Surrogate-model predictions

{"formula": "Mo₂GaC(0001)/CoB(001)", "xc": "surrogate r2SCAN+rVV10", "work of interfacial separation [J/m²]": 6.36}
{"formula": "Pm-3m MgPd(111) on P63/mmc Tl(0001)", "xc": "surrogate r2SCAN+rVV10", "work of interfacial separation [J/m²]": 1.86}
{"formula": "Pm-3m ZrRh3(111) on Im-3m Na(110)", "xc": "surrogate r2SCAN+rVV10", "work of interfacial separation [J/m²]": 1.51}
{"formula": "P-3m1 PtSe2(0001) on Pm-3m YPt3(111)", "xc": "surrogate r2SCAN+rVV10", "work of interfacial separation [J/m²]": 1.51}
{"formula": "HgPo(100)/V(100)", "xc": "surrogate r2SCAN+rVV10", "work of interfacial separation [J/m²]": 2.79}
{"formula": "NbGa₃(001)/ZnGeN₂(010)", "xc": "surrogate r2SCAN+rVV10", "remark": "this method failed a lab check: work of separation", "work of interfacial separation [J/m²]": 2.31}
{"formula": "AgYTe₂(001)/BaS₃(100)", "xc": "surrogate r2SCAN+rVV10", "work of interfacial separation [J/m²]": 0.62}
{"formula": "TlBiS₂(101̄4)/SiC(110) (F4̄3m)", "xc": "surrogate r2SCAN+rVV10", "work of interfacial separation [J/m²]": 1.86}
{"formula": "Fd-3m C(110) on P63mc CuI(11-20)", "xc": "surrogate r2SCAN+rVV10", "work of interfacial separation [J/m²]": 1.24}
{"formula": "Nb₃Te(110)/SrIn₂P₂(0001)", "xc": "surrogate r2SCAN+rVV10", "remark": "this method failed a lab check: work of separation", "work of interfacial separation [J/m²]": 2.98}
{"formula": "BaNbO₃(110)/Ag₂F(101̄0)", "xc": "surrogate r2SCAN+rVV10", "work of interfacial separation [J/m²]": 2.68}
{"formula": "TaSb₂(101̄)/BeSe(100)", "xc": "surrogate r2SCAN+rVV10", "remark": "this method failed a lab check: work of separation", "work of interfacial separation [J/m²]": 0.44}
{"formula": "Ag₂GeO₃(010)/AlPO₄(101̄0)", "xc": "surrogate r2SCAN+rVV10", "work of interfacial separation [J/m²]": 0.72}
{"formula": "InGaAs₂(112) [zincblende (110)]/RuAs₂(010)", "xc": "surrogate r2SCAN+rVV10", "work of interfacial separation [J/m²]": 0.91}
{"formula": "NbO(100)/Sr₂Si(001)", "xc": "surrogate r2SCAN+rVV10", "remark": "this method failed a lab check: work of separation", "work of interfacial separation [J/m²]": 1.92}
{"formula": "Nb₄O₅(100)/NbIr(101)", "xc": "surrogate r2SCAN+rVV10", "work of interfacial separation [J/m²]": 4.12}
{"formula": "RbTmS₂(101̄1)/AlGaN₂(110) [wurtzite (10-10)]", "xc": "surrogate r2SCAN+rVV10", "work of interfacial separation [J/m²]": 0.87}
{"formula": "P4/mmm Ba2Nb5O9(001) on Pm-3m TbHg(100)", "xc": "surrogate r2SCAN+rVV10", "work of interfacial separation [J/m²]": 2.23}
{"formula": "PdCu₃(110)/MoB(001)", "xc": "surrogate r2SCAN+rVV10", "work of interfacial separation [J/m²]": 3.4}
{"formula": "Cd(0001) deposited on Al₂O₃(0001) (corundum type)", "xc": "surrogate r2SCAN+rVV10", "remark": "this method failed a lab check: a work of adhesion's change between two substrates", "work of separation (WoS) [J/m²]": 0.63}
{"formula": "NbAu₂(101̄0)/MgF₂(101)", "xc": "surrogate r2SCAN+rVV10", "remark": "this method failed a lab check: work of separation", "work of interfacial separation [J/m²]": 1.49}
{"formula": "P63/mmc Ti2AlC(0001) on Pnma BaCu2S2(101)", "xc": "surrogate r2SCAN+rVV10", "remark": "this method failed a lab check: work of separation", "work of interfacial separation [J/m²]": 2.83}
{"formula": "P42/mnm CrO2(100) on Fm-3m Pb(111)", "xc": "surrogate r2SCAN+rVV10", "work of interfacial separation [J/m²]": 1.06}
{"formula": "Cd(0001)/ZnTe(111)A", "xc": "surrogate r2SCAN+rVV10", "remark": "this method failed a lab check: work of separation", "work of interfacial separation [J/m²]": 0.47}
{"formula": "Co₂FeGa(100)/La₄Ti₃O₁₂(0001)", "xc": "surrogate r2SCAN+rVV10", "remark": "this method failed a lab check: work of separation", "work of interfacial separation [J/m²]": 1.31}
{"formula": "Re(101̄0)/Rb₂Se(110)", "xc": "surrogate r2SCAN+rVV10", "remark": "this method failed a lab check: work of separation", "work of interfacial separation [J/m²]": 1.06}
{"formula": "VNi₃(001)/SnF₄(001)", "xc": "surrogate r2SCAN+rVV10", "remark": "this method failed a lab check: work of separation", "work of interfacial separation [J/m²]": 1.96}
{"formula": "ZrW₂(110)/Cu₃NbSe₄(110)", "xc": "surrogate r2SCAN+rVV10", "remark": "this method failed a lab check: work of separation", "work of interfacial separation [J/m²]": 2.97}
{"formula": "C2/m Nb2Se(100) on Fm-3m SnTe(100)", "xc": "surrogate r2SCAN+rVV10", "remark": "this method failed a lab check: work of separation", "work of interfacial separation [J/m²]": 1.17}
{"formula": "Ti₆O(0001)/LaPd₃(111)", "xc": "surrogate r2SCAN+rVV10", "work of interfacial separation [J/m²]": 3.73}
{"formula": "Sc(0001) deposited on HfO₂(110) (polar orthorhombic hafnia type)", "xc": "surrogate r2SCAN+rVV10", "remark": "this method failed a lab check: a work of adhesion's change between two substrates", "work of separation (WoS) [J/m²]": 2.32}
{"formula": "Nb₂B₃(010)/InNbO₄(010)", "xc": "surrogate r2SCAN+rVV10", "remark": "this method failed a lab check: work of separation", "work of interfacial separation [J/m²]": 2.91}